At the ML-r2SCAN level, tetragonal Ra3ZnF8 in I4/mmm shows an electron band mass of 0.52 m₀.
According to ML-HSE06 with spin-orbit coupling where it matters, cubic MgCo2O4 in Fd-3m has an electron band mass of 0.92 m₀.